Estimates for ideal, clean interfaces

## Co(111) (Fm-3m) grown on InN(0001)A (P6_3mc)
estimated r2SCAN+rVV10 results
remark: this method failed a lab check: work of separation
interfacial work of separation: 2.91 J/m^2

## CaF2(111) (Fm-3m) grown on Ge(100) (Fd-3m)
estimated r2SCAN+rVV10 results
interfacial work of separation: 0.35 J/m^2

## P63/mmc MoS2(0001) on Fm-3m Ar(111)
estimated r2SCAN+rVV10 results
interfacial work of separation: 0.15 J/m^2

## ScPt3(110) (Pm-3m) grown on TiSb2(101) (I4/mcm)
estimated r2SCAN+rVV10 results
interfacial work of separation: 3.25 J/m^2

## YRh2(111) (Fd-3m) grown on CuAu(110) (P4/mmm)
estimated r2SCAN+rVV10 results
interfacial work of separation: 3.31 J/m^2

## Zr5Al3C(0001) (P6_3/mcm) grown on RbYS2(0001) (R-3m)
estimated r2SCAN+rVV10 results
remark: this method failed a lab check: work of separation
interfacial work of separation: 0.65 J/m^2

## R-3m As(0001) on I4/mmm Pa(110)
estimated r2SCAN+rVV10 results
interfacial work of separation: 1.6 J/m^2

## PtGe(001) (Pnma) grown on IrSi(011) (Pnma)
estimated r2SCAN+rVV10 results
interfacial work of separation: 2.51 J/m^2

## CuI(100) (F-43m) grown on Ba2BiSbO6(01-12) (R-3)
estimated r2SCAN+rVV10 results
interfacial work of separation: 0.77 J/m^2

## YScO3(110) (Pnma) grown on LaRhO3(110) (Pnma)
estimated r2SCAN+rVV10 results
interfacial work of separation: 2.05 J/m^2

## CoAl(110)–HfC(110) interface
estimated r2SCAN+rVV10 results
remark: this method has passed no lab check, and failed one on pairs that react
interfacial work of separation: 4.04 J/m^2

## TiAl3(101) (I4/mmm) grown on ScAuSn(110) (F-43m)
estimated r2SCAN+rVV10 results
remark: this method failed a lab check: work of separation
interfacial work of separation: 2.71 J/m^2